Estimates, from a fitted model

Each compound, then its ML-estimated Debye temperature [K]
Cd2AgAlSe4 | 193
LaOs₄B₁₂ | 579
BiCl | 117
LaCu₀.₉₇Sb₁.₅S₀.₅ | 255
Cd₃NiW (P2₁3) | 232
Mg₂SiSnP₄ | 384
CrLiSe₂ | 286
Cs₂Ti₂Sb₂O (I4/mmm) | 154